formula	space group	system	theory	remark	result
cubic Rb2O (110)/orthorhombic Ag2SO4 (111)	-	-	ML-r2SCAN+rVV10	this method failed a lab check	work of separation 1.3 J m⁻²
SrRhTeO6	P312	-	ML-r2SCAN and HSE06	-	total (electronic + ionic) dielectric constant 10
Na5NdMo4O16	I41/a	-	ML-HSE06	4f levels left out	predicted band-gap energy 5.5 eV
NaPtPS4	I4/mcm	for T = 300 K	ML-r²SCAN	-	lattice thermal conductivity without isotope scattering 1.9 W/m·K
amorphous Bi67Ge26Ga7 oxide	-	-	ML-r2SCAN+rVV10	a learned potential made the glass	per-atom formation energy -1.5 eV per atom
amorphous SiO2/HfO2 stack with an oxide layer whose cations are 50% gallium and 50% mercury	-	-	ML-r²SCAN	a learned potential made the glass; this method failed a lab check; the HfO2 is largely crystalline	change in threshold voltage -0.46 V
non-crystalline Si27.8W4.2O68.1	-	-	ML-r2SCAN+rVV10	a learned potential made the glass	per-atom formation energy -2.8 eV per atom
Th4AuGaN2	P-6m2	-	ML-r²SCAN	-	predicted band-gap energy 0.0 eV